Surrogate-model predictions

surrogate r2SCAN+rVV10 gives the hexagonal tungsten diselenide (0001)/cubic silver molybdate (111) interface a separation work of 0.5 J/m2. surrogate r2SCAN+rVV10 gives the cubic FeCo(110)/hexagonal LaZn₅(10-10) interface a separation work of 3.29 J/m2. surrogate r2SCAN+rVV10 predicts that Pm-3m TbHg(110) on I41md TaP(103) has a separation work of 2.4 J/m2. surrogate r2SCAN+rVV10 predicts that the orthorhombic ruthenium diboride (110)/hexagonal copper(I) iodide (10-10) interface (remark: this method failed a lab check: work of separation) has a separation work of 1.01 J/m2. surrogate r2SCAN+rVV10 predicts that the trigonal Cs₂PtC₂(11-20)/rhombohedral alumina(01-12) interface has a separation work of 0.83 J/m2. surrogate r2SCAN+rVV10 predicts that the monoclinic Pt₃Si(10-1)/cubic lithium telluride (110) interface (remark: this method failed a lab check: work of separation) has a separation work of 1.23 J/m2. surrogate r2SCAN+rVV10 gives the cubic BaMoO₃(100)/orthorhombic La₃TaO₇(001) interface (remark: this method failed a lab check: work of separation) a separation work of 1.76 J/m2. surrogate r2SCAN+rVV10 predicts that Pca21 HfO2(100) on Pm-3m RbGeI3(100) has a separation work of 0.49 J/m2.